Predictions of a model fitted to DFT for possibly hypothetical materials (not calculations).

formula & theory & remark & hole barrier from the first layer into the second [eV] \\
\hline
AlAs/GaAs0.4375P0.5625 on GaAs0.5Sb0.5(001) & ML-HSE06+SOC & this method failed a lab check & -0.5 \\